# Surrogate-model predictions (not simulated directly)

PrPSe4 (I4_1/acd, no. 142) / ML-DFT (r2SCAN) (remark: without LO-TO splitting) / highest-frequency Γ mode without LO–TO splitting 451 cm-1
ZnSrSSe (P6_3mc, no. 186) / ML-DFT (r2SCAN) (remark: without LO-TO splitting) / highest-frequency Γ mode without LO–TO splitting 313 cm-1
ordered ZnS0.5Se0.5 (I-4m2, no. 119) / ML-HSE06+D3 (remark: without LO-TO splitting) / highest-frequency Γ mode without LO–TO splitting 309 cm-1
Ge18H32C6NCl3O2 (P-1, no. 2) / ML-DFT (r2SCAN) (remark: without LO-TO splitting) / highest-frequency Γ mode without LO–TO splitting 3054 cm-1